V₃Si/ZnS (110) metal-semiconductor junction
functional: ML-r²SCAN
interfacial energy per unit area (γ_int): 0.80 J m-2

PdIn/Ga₂AsSb (001) metal-semiconductor junction
functional: ML-r²SCAN
interfacial energy per unit area (γ_int): 0.66 J m-2

Ti4P3 on AlGaSb2(001)
functional: ML-r²SCAN
interfacial energy per unit area (γ_int): 1.08 J m-2

HfAl₃/Si (111) metal-semiconductor junction, with P segregation
functional: ML-r²SCAN
interfacial energy per unit area (γ_int): 0.91 J m-2